Estimates, from a fitted model

Columns: ML-estimated static dielectric constant; ML-estimated high-frequency permittivity; ML-estimated average volume per atom [Å³/atom]; ML-estimated Debye temperature θ_D [K]; ML-estimated formation enthalpy [eV/atom]
Nd₄Ge₂N₂O₇ 14 4.15 15.1 380 -2.71
V₂ZrMgO₈ (space group P2/c, monoclinic) 16 4.63 11.5 500 -2.89
Na1.79Ag0.21MoO4 7.3 3.07 14.4 340 -2.04
KTa₀.₆₉Nb₀.₃₁O₃ 450 4.67 12.9 490 -2.90
Ca₄La₀.₆Pr₀.₄B₃O₁₀ 11 3.05 12.9 490 -3.27
BeGaSiO₅H 7.0 2.83 9.2 690 -2.56
VPrS₄ 14 7.3 22 270 -1.45
Ni₂ZrMg₆O₁₂ 11 4.41 10.2 620 -2.53